Machine-learning estimates, not calculations

Within estimated r2SCAN, diffusing Pd interstitials [+3] in HfO2 (monoclinic) is found to have a migration barrier of 3.51 eV.